At the ML-r²SCAN+U+rVV10 and HSE06 level, rubidium magnesium chloride (R3̄m, No. 166) shows an electronic permittivity of 2.62. At the ML-DFT-HSE06 level, Sc₂F₃ (C2/c, No. 15) shows an electronic permittivity of 5.37. At the ML-HSE06+D3 level, BaGaO2I (Pnma) shows an electronic permittivity of 3.55. According to ML-DFT-r2SCAN, lithium stannate (Fddd, No. 70) has an electronic permittivity by r2SCAN of 3.46. At the ML-DFT-r2SCAN level, ordered AgBTe₁.₅S₀.₅ (C2, No. 5) shows an electronic permittivity by r2SCAN of 9.6. At the ML-DFT-r2SCAN level, NbO(RuO4) (Cc) shows an electronic permittivity by r2SCAN of 9.8. At the ML-DFT-r2SCAN level, Cs3RbHg2I8 (C2/c) shows an electronic permittivity of 3.49. According to ML-r²SCAN and r²SCAN+rVV10, O₈H₁₆Au₂N₈P (C2/m, No. 12) has an electronic permittivity of 3.14. At the ML-r²SCAN and r²SCAN+rVV10 level, La₂BaSe₄ (R3̄, No. 148) shows an electronic permittivity of 5.97. At the ML-DFT-r2SCAN level, AgGaAl₄S₈ (P4̄2m, No. 111) shows an electronic permittivity of 4.86. According to ML-DFT-r2SCAN, LuInSb₆O₁₆ (Pccm, No. 49) has an electronic permittivity by r2SCAN of 4.56. According to ML-r²SCAN and HSE06, Fr₂TcF₆ (P3̄m1, No. 164) has an electronic permittivity of 2.41. According to ML-DFT-HSE06, CeNiV₂O₈ (P3̄m1, No. 164) has an electronic permittivity of 4.35. At the ML-DFT-r2SCAN level, Li10Zn2As2Se6O3 (Cccm) shows an electronic permittivity by r2SCAN of 5.64. According to ML-DFT-HSE06, NaVN2 (Cm) has an electronic permittivity of 6.92. According to ML-DFT-r2SCAN, Na5SbO5 (C2/m) has an electronic permittivity of 2.93. At the ML-DFT-r2SCAN level, ordered KZrAgSe₀.₇₅S₂.₂₅ (Cmcm, No. 63) shows an electronic permittivity of 7.04. At the ML-r²SCAN and r²SCAN+rVV10 level, bismuth sulfide (P2₁/m, No. 11) shows an electronic permittivity of 10.8. At the ML-r²SCAN+U and HSE06 level, K₂VCoSn₄F₁₆ (P1̄, No. 2) shows an electronic permittivity of 2.68. According to ML-DFT-HSE06, ordered Cs₂KSb₀.₅As₀.₅ (P6̄m2, No. 187) has an electronic permittivity of 6.01. At the ML-r²SCAN and HSE06 level, Pr₂Co₂O₃Se₂ (I4/mmm, No. 139) shows an electronic permittivity of 5.94. According to ML-DFT-r2SCAN, ordered Ca₃As₁.₅P₀.₅ (P2₁/c, No. 14) has an electronic permittivity by r2SCAN of 7.04. According to ML-DFT-HSE06, ordered Li₀.₇₅Na₀.₂₅TaS₃ (Im3̄, No. 204) has an electronic permittivity of 9.5. At the ML-DFT-r2SCAN level, CHN₅O₃ (Cc, No. 9) shows an electronic permittivity of 2.67. At the ML-DFT-r2SCAN level, CaYInTe₃ (P1̄, No. 2) shows an electronic permittivity by r2SCAN of 8.8. According to ML-DFT-r2SCAN, MgZr₂O₅ (Cmcm, No. 63) has an electronic permittivity of 3.69. At the ML-r²SCAN and r²SCAN+rVV10 level, NaSnP (P6₃mc, No. 186) shows an electronic permittivity of 9.1. According to ML-DFT-r2SCAN, Al₇Ga₃Co₇Rh₁₂O₄₀ (P1̄, No. 2) has an electronic permittivity by r2SCAN of 6.25. At the ML-DFT-r2SCAN level, Ta₂P₂OsWO₁₅ (P1̄, No. 2) shows an electronic permittivity of 5.31. At the ML-DFT-r2SCAN level, Hf₄ZrSiO₁₂ (Pca2₁, No. 29) shows an electronic permittivity of 4.46. At the ML-DFT-HSE06 level, Li₂Be₂O₃ (C2/c, No. 15) shows an electronic permittivity of 2.71. According to ML-HSEsol, MgCuInS₃ (R3m, No. 160) has an electronic permittivity of 5.73.